LiUO3 (space group Pnma), at 300 K | ML-r2SCAN+U | lattice thermal conductivity (c) 4.2 W/(m K)